These calculated values have been blurred a little, so none is exact

According to approximate HSE06, Hf on Al's site next to Si on Al's site in wurtzite AlN [P63mc] has a charge-conserving binding energy for Hf_Al(-1) + Si_Al(+1) → Hf_Al–Si_Al(0) of 0.93 eV.